Estimates for ideal, clean interfaces

ML-estimated r²SCAN+rVV10 predicts that a NbP(101)/ZnO(10-10) stack (remark: this method failed a lab check: work of separation) has a W_sep of 1.5 J/m².